Estimates, from a fitted model

For each compound: ML-estimated Debye temperature θ_D [K]; ML-estimated average atomic volume [Å³]; ML-estimated melting point [K]; ML-estimated shear modulus [GPa]
HoNi0.8464Pt0.0736Sb = 314 21.0 1773 59
Nb20.4Ru5.7Ge3.315Si0.585 = 404 16.56 2208 100
Pd0.69Rh0.31 = 344 14.45 1790 72
MgZnNbTiH = 390 14.32 1252 62
Rb6HgS2 = 127 42.7 844 5.6
RbZn2O2 = 309 15.68 1361 31.1
Cu2.83Ag0.17SbSe4 = 233 22.8 865 21.6
LaNiSe4Sr = 227 24.9 1415 25.0